CdAl2S4 (Fd-3m), interstitial Al, in the growth that favours it most / ML-r2SCAN with HSE06 band edges (remark: further charges may be stable) / formation energy for E<sub>F</sub> in the middle of the band gap: 2.14 eV
AlNiAsPd (Fdd2) / ML-r²SCAN / estimated energy band gap: 0.00 eV
NaLi2Rh3O6 (C2/m), neutral Rh vacancy, Rh-rich / ML-r²SCAN / formation energy: 1.69 eV
LiCd<sub>2</sub>GaS<sub>4</sub> (Pmn2<sub>1</sub>) / ML-r2SCAN+rVV10 (remark: without LO-TO splitting) / top zone-centre optical mode: 388 cm⁻¹
MgI2 (P-3m1) / ML-r2SCAN+U+rVV10 / estimated energy band gap: 3.94 eV
rhombohedral GeTe(11-20)/ThCu<sub>2</sub>P<sub>2</sub>(0001) stack / ML-r2SCAN+rVV10 (remark: this method failed a lab check) / work of separation W<sub>sep</sub>: 0.70 J/m2
ScHf<sub>5</sub>N<sub>5</sub> (C2/m) / ML-r²SCAN / bulk modulus B<sub>0</sub>: 237 GPa
Sr2InAlS5 (Cmc21), (310) surface / ML-r²SCAN / specific surface energy: 0.56 J/m2
a-Zr<sub>54</sub>Nb<sub>27</sub>Ta<sub>19</sub> / ML-r²SCAN (remark: a learned potential made the glass; the modulus is about 15% above a fully relaxed glass's) / Young's modulus: 74 GPa
Mg<sub>8</sub>Ir<sub>4</sub>Si (Fd-3m) / ML-r²SCAN / formation energy: -0.46 eV/atom
C22H28I4N4O2PtSe2 (P-1) / ML-r2SCAN+rVV10 / estimated energy band gap: 1.72 eV
amorphous SiO<sub>2</sub>/HfO<sub>2</sub> with a dipole layer of Zr oxide / ML-r²SCAN (remark: a learned potential made the glass; this method failed a lab check; the HfO2 is largely crystalline) / change in threshold voltage: -0.091 V